Machine-learning estimates, not calculations

aluminum (001) deposited on lanthanum indate (010) / ML-estimated r2SCAN+rVV10 (remark: this method failed a lab check: a work of adhesion's change between two substrates) / work of separation 2.94 J/m²
Co2FeAl (111) [Fm-3m] on top of AgScSe2 (10-10) [P-3m1] / ML-estimated r2SCAN+rVV10 (remark: this method failed a lab check: work of separation) / work of separation 2.26 J/m²
LuNiSb (110) [F-43m] on top of lithium iodide (100) [Fm-3m] / ML-estimated r2SCAN+rVV10 / work of separation 0.67 J/m²
I4/mmm RbAgO(110) on Fm-3m BaF2(111) / ML-estimated r2SCAN+rVV10 / work of separation 0.38 J/m²
Cmcm ZrGe2(021) on Cmcm TaB(001) / ML-estimated r2SCAN+rVV10 / work of separation 3.19 J/m²
niobium nitride (10-10) [P-6m2] on top of HoRh (111) [Pm-3m] / ML-estimated r2SCAN+rVV10 / work of separation 2.75 J/m²
Ba4As2O (001) [I4/mmm] on top of potassium hexachlorostannate (100) [Fm-3m] / ML-estimated r2SCAN+rVV10 / work of separation 0.42 J/m²
Pd(001) on LaAlO3(11−20) (rhombohedral perovskite structure) / ML-estimated r2SCAN+rVV10 (remark: this method failed a lab check: a work of adhesion's change between two substrates) / work of separation 1.42 J/m²